A fitted model's guesses for known or invented materials (not simulated directly).

Formula, Symmetry, Theory, Remark, Result
CHN5O2, P21, ML-r2SCAN+rVV10, -, estimated energy gap 3.36 eV
amorphous Zr0.4Ba0.3Ge0.3O1.7, -, ML-r2SCAN+rVV10, a learned potential made the glass, Young's modulus of elasticity 71 GPa
amorphous La0.95B0.05O1.5, -, ML-r2SCAN+rVV10, a learned potential made the glass, Young's modulus of elasticity 75 GPa
SbNiO4, I41md, ML-r2SCAN+U+rVV10, -, estimated energy gap 0.15 eV